Machine-learning estimates, not calculations

According to ML-predicted r2SCAN+rVV10, P63/mcm Zr5Si3(10-10) on Fd-3m La2Zr2O7(110) (remark: this method failed a lab check: work of separation) has a work of separation per unit area of 1.3 J/m2.
According to ML-predicted r2SCAN+rVV10, the CoSn2(110)/MgSe2(100) interface (remark: this method failed a lab check: work of separation) has a work of separation per unit area of 1.5 J/m2.
According to ML-predicted r2SCAN+rVV10, Fm-3m GeTe(100) on P2/c MgWO4(010) has a work of separation per unit area of 0.3 J/m2.
According to ML-predicted r2SCAN+rVV10, the NiCl2(0001)/KZnF3(100) interface has a work of separation per unit area of 0.4 J/m2.
According to ML-predicted r2SCAN+rVV10, the Pm(0001)/MgO(100) interface (remark: this method failed a lab check: work of separation) has a work of separation per unit area of 0.8 J/m2.
According to ML-predicted r2SCAN+rVV10, the Al(110)/NbBO4(100) interface (remark: this method failed a lab check: work of separation) has a work of separation per unit area of 1.6 J/m2.
At the ML-predicted r2SCAN+rVV10 level, the Hf2Te(001)/NbO(100) interface shows a work of separation per unit area of 1.9 J/m2.
At the ML-predicted r2SCAN+rVV10 level, the Nb(110)/TaSi2(10-10) interface shows a work of separation per unit area of 4.7 J/m2.
At the ML-predicted r2SCAN+rVV10 level, V(110) on NaCl(110) (rock salt structure) (remark: this method failed a lab check: a work of adhesion's change between two substrates) shows an interface separation energy of 0.8 J/m2.
According to ML-predicted r2SCAN+rVV10, AgMg(110) on Sc2O3(110) (bixbyite structure) (remark: this method failed a lab check: a work of adhesion's change between two substrates) has an interface separation energy of 1.3 J/m2.
According to ML-predicted r2SCAN+rVV10, the Hf3AlN(010)/LaPt2(110) interface has a work of separation per unit area of 4.2 J/m2.
At the ML-predicted r2SCAN+rVV10 level, the YB4(100)/Sb2Te2Se(0001) interface (remark: this method failed a lab check: work of separation) shows a work of separation per unit area of 1.5 J/m2.